Output of a DFT surrogate for materials that may not exist (not simulated directly)

P63/mmc Ru(10-11) on P21/m PbTi3O7(001) | ML-r2SCAN+rVV10 | shortest interfacial contact distance: 2.0 angstrom
MnPt(101) (P4/mmm)/Na2Se(111) (Fm-3m) junction | ML-r2SCAN+rVV10 | shortest interfacial contact distance: 2.7 angstrom
Lu2Sn2O7(110) (Fd-3m)/TlCl(110) (Pm-3m) junction | ML-r2SCAN+rVV10 | shortest interfacial contact distance: 2.4 angstrom
PdTe2(0001) (P-3m1)/TlCl(110) (Pm-3m) junction | ML-r2SCAN+rVV10 | shortest interfacial contact distance: 3.4 angstrom
ScN(100) (Fm-3m)/Au(111) (Fm-3m) junction, coincidence cell 2 | ML-r2SCAN+rVV10 | shortest interfacial contact distance: 2.3 angstrom
LaAlO3(110) (Pm-3m)/NaBr(100) (Fm-3m) junction | ML-r2SCAN+rVV10 | shortest interfacial contact distance: 2.3 angstrom
Sr3Ti2O7(001) (I4/mmm)/Cu(111) (Fm-3m) junction, coincidence cell 2 | ML-r2SCAN+rVV10 | shortest interfacial contact distance: 2.1 angstrom
Cmce Ga(001) on Im-3m W(110), fit 3 | ML-r2SCAN+rVV10 | shortest interfacial contact distance: 2.6 angstrom
CaCN2(01-12) (R-3m)/SnSe(010) (Cmcm) junction | ML-r2SCAN+rVV10 | shortest interfacial contact distance: 2.9 angstrom
V2C(111) (Pbcn)/Cu(110) (Fm-3m) junction, coincidence cell 4 | ML-r2SCAN+rVV10 | shortest interfacial contact distance: 2.0 angstrom
VIr3(111) (Pm-3m)/MgAl2S4(0001) (R-3m) junction | ML-r2SCAN+rVV10 | shortest interfacial contact distance: 2.5 angstrom
MgAg(110) (Pm-3m)/GeTe(11-20) (R3m) junction | ML-r2SCAN+rVV10 | shortest interfacial contact distance: 2.6 angstrom